Estimates for ideal, clean interfaces

P-3m1 Co2AlSi2(0001) on F-43m InSb(100); surrogate r2SCAN+rVV10 (remark: this method failed a lab check: work of separation); separation work: 1.07 J/m2
Au(001) on NaTaO₃(010); surrogate r2SCAN+rVV10 (remark: this method failed a lab check: a work of adhesion's change between two substrates); ideal work of separation (W_sep): 0.62 J/m2
Tc(101̄1) deposited on YB₁₂(111); surrogate r2SCAN+rVV10; separation work: 6.13 J/m2
Be(0001) deposited on LaB₆(111); surrogate r2SCAN+rVV10; separation work: 2.33 J/m2